These calculated values have been blurred a little, so none is exact

Compound; Symmetry; System; Theory; Result
aluminium nitride; -; C-Hf pair (C_N–Hf_Al); approximate hybrid DFT (HSE06); binding energy (positive if they attract) (C_N(-1) + Hf_Al(+1) → C_N–Hf_Al(0)) 1.03 eV
beta-Ga2O3; C2/m; C on O's site next to Fe on Ga's site; approximate hybrid DFT (HSE06); binding energy (positive if they attract) (C_O(0) + Fe_Ga(0) → C_O–Fe_Ga(0)) -0.4 eV
ferroelectric orthorhombic hafnium(IV) oxide; -; Al-Zr pair (Al_Hf–Zr_Hf); approximate hybrid DFT (HSE06); binding energy (positive if they attract) (Al_Hf(-1) + Zr_Hf(0) → Al_Hf–Zr_Hf(-1)) 0.52 eV
alpha-quartz silicon(IV) oxide; -; Al-N pair (Al_Si–N_O); approximate hybrid DFT (HSE06); binding energy (positive if they attract) (Al_Si(0) + N_O(+1) → Al_Si–N_O(+1)) 1.67 eV